{"formula": "a-ZrO2–crystalline CrNb interface, with 7 O/nm² at the interface", "xc": "ML-r2SCAN", "remark": "a learned potential made the glass; this method failed a lab check", "effective work function (EWF) [eV]": 4.0}
{"formula": "a-SiO2–MoSn interface", "xc": "ML-r2SCAN", "remark": "a learned potential made the glass; this method failed a lab check", "effective work function (EWF) [eV]": 4.3}
{"formula": "a-HfSiO4–technetium interface", "xc": "ML-r2SCAN", "remark": "a learned potential made the glass; this method failed a lab check", "effective work function (EWF) [eV]": 4.3}
{"formula": "a-Al2O3–crystalline MoW interface", "xc": "ML-r2SCAN", "remark": "a learned potential made the glass; this method failed a lab check", "effective work function (EWF) [eV]": 4.3}
{"formula": "crystalline MoIrC2 on amorphous HfSiO4 with 7 O/nm² between them", "xc": "ML-r2SCAN", "remark": "a learned potential made the glass; this method failed a lab check", "effective work function (EWF) [eV]": 5.0}
{"formula": "a-HfO2–AlFe interface, with 4.5 O/nm² at the interface", "xc": "ML-r2SCAN", "remark": "a learned potential made the glass; this method failed a lab check", "effective work function (EWF) [eV]": 3.8}
{"formula": "crystalline Sr3Hf on amorphous ZrO2 with 7 O/nm² between them", "xc": "ML-r2SCAN", "remark": "a learned potential made the glass; this method failed a lab check", "effective work function (EWF) [eV]": 3.5}
{"formula": "a-ZrO2–crystalline NbPd interface", "xc": "ML-r2SCAN", "remark": "a learned potential made the glass; this method failed a lab check", "effective work function (EWF) [eV]": 3.9}
{"formula": "a-HfO2–crystalline MoRu interface, with 2 O/nm² at the interface", "xc": "ML-r2SCAN", "remark": "a learned potential made the glass; this method failed a lab check", "effective work function (EWF) [eV]": 4.4}
{"formula": "a-HfO2–WSi3 interface, with 4.5 O/nm² at the interface", "xc": "ML-r2SCAN", "remark": "a learned potential made the glass; this method failed a lab check", "effective work function (EWF) [eV]": 4.0}
{"formula": "a-Al2O3–largely disordered trititanium aluminide interface", "xc": "ML-r2SCAN", "remark": "a learned potential made the glass; this method failed a lab check", "effective work function (EWF) [eV]": 3.7}
{"formula": "a-Al2O3–Ru3Bi interface, with 7 O/nm² at the interface", "xc": "ML-r2SCAN", "remark": "a learned potential made the glass; this method failed a lab check", "effective work function (EWF) [eV]": 5.2}
{"formula": "a-Al2O3–crystalline Mo3NbC4 interface, with 2 O/nm² at the interface", "xc": "ML-r2SCAN", "remark": "a learned potential made the glass; this method failed a lab check", "effective work function (EWF) [eV]": 4.2}
{"formula": "a-HfSiO4–Ta3V interface", "xc": "ML-r2SCAN", "remark": "a learned potential made the glass; this method failed a lab check", "effective work function (EWF) [eV]": 4.1}
{"formula": "a-Al2O3–Ta3Ir interface", "xc": "ML-r2SCAN", "remark": "a learned potential made the glass; this method failed a lab check", "effective work function (EWF) [eV]": 3.9}
{"formula": "a-HfO2–crystalline TiWC2 interface", "xc": "ML-r2SCAN", "remark": "a learned potential made the glass; this method failed a lab check", "effective work function (EWF) [eV]": 4.2}
{"formula": "a-HfO2–Pd3Sc interface", "xc": "ML-r2SCAN", "remark": "a learned potential made the glass; this method failed a lab check", "effective work function (EWF) [eV]": 4.2}
{"formula": "a-ZrO2–Co3Pb interface, with 2 O/nm² at the interface", "xc": "ML-r2SCAN", "remark": "a learned potential made the glass; this method failed a lab check", "effective work function (EWF) [eV]": 4.6}
{"formula": "a-HfO2–crystalline Zr3NbN4 interface, with 2 O/nm² at the interface", "xc": "ML-r2SCAN", "remark": "a learned potential made the glass; this method failed a lab check", "effective work function (EWF) [eV]": 4.0}
{"formula": "a-ZrO2–Al3Co interface", "xc": "ML-r2SCAN", "remark": "a learned potential made the glass; this method failed a lab check", "effective work function (EWF) [eV]": 3.6}
{"formula": "PtHf on amorphous ZrO2 with 2 O/nm² between them", "xc": "ML-r2SCAN", "remark": "a learned potential made the glass; this method failed a lab check", "effective work function (EWF) [eV]": 3.7}
{"formula": "a-Al2O3–crystalline Ti3BeN4 interface", "xc": "ML-r2SCAN", "remark": "a learned potential made the glass; this method failed a lab check", "effective work function (EWF) [eV]": 3.5}
{"formula": "largely disordered Ni3Zr on amorphous Al2O3", "xc": "ML-r2SCAN", "remark": "a learned potential made the glass; this method failed a lab check", "effective work function (EWF) [eV]": 3.9}
{"formula": "Pd3Al on amorphous ZrO2", "xc": "ML-r2SCAN", "remark": "a learned potential made the glass; this method failed a lab check", "effective work function (EWF) [eV]": 4.4}
{"formula": "a-Al2O3–Co3Mn interface", "xc": "ML-r2SCAN", "remark": "a learned potential made the glass; this method failed a lab check", "effective work function (EWF) [eV]": 4.4}
{"formula": "a-Al2O3–crystalline Ti3YN4 interface", "xc": "ML-r2SCAN", "remark": "a learned potential made the glass; this method failed a lab check", "effective work function (EWF) [eV]": 3.2}
{"formula": "a-HfO2–crystalline Ru3Ta interface", "xc": "ML-r2SCAN", "remark": "a learned potential made the glass; this method failed a lab check", "effective work function (EWF) [eV]": 4.2}
{"formula": "a-ZrO2–Hf3Ga interface", "xc": "ML-r2SCAN", "remark": "a learned potential made the glass; this method failed a lab check", "effective work function (EWF) [eV]": 3.7}
{"formula": "a-SiO2–W3Mg interface", "xc": "ML-r2SCAN", "remark": "a learned potential made the glass; this method failed a lab check", "effective work function (EWF) [eV]": 3.5}
{"formula": "a-ZrO2–Pd3Sr interface", "xc": "ML-r2SCAN", "remark": "a learned potential made the glass; this method failed a lab check", "effective work function (EWF) [eV]": 4.1}
{"formula": "a-Al2O3–crystalline Ti3Mo interface, with 4.5 O/nm² at the interface", "xc": "ML-r2SCAN", "remark": "a learned potential made the glass; this method failed a lab check", "effective work function (EWF) [eV]": 3.8}
{"formula": "a-HfSiO4–AuIr interface, with 2 O/nm² at the interface", "xc": "ML-r2SCAN", "remark": "a learned potential made the glass; this method failed a lab check", "effective work function (EWF) [eV]": 5.7}